Machine-learning estimates, not calculations

compound, symmetry, case, theory, remark, result
4H-SiC, P63mc, Co on C's site next to Sn on Si's site, surrogate HSE, shallow levels aren't counted, trap level E_t − E_v (3+/2+) 0.38 eV
α-aluminium oxide, -, substitutional Nb impurity at the Al site complexed with a substitutional Nb impurity at the Al site, ML-HSE, shallow levels aren't counted, trap level E_t − E_v (3+/2+) 3.01 eV
monoclinic hafnium dioxide, -, substitutional N impurity at the O site complexed with a substitutional Sc impurity at the Hf site, ML-HSE, shallow levels aren't counted, trap level E_t − E_v (+/2-) 2.12 eV
wurtzite gallium(III) nitride, P63mc, interstitial C atom complexed with an interstitial C atom, ML-predicted HSE, shallow levels aren't counted, trap level E_t − E_v (+/0) 1.75 eV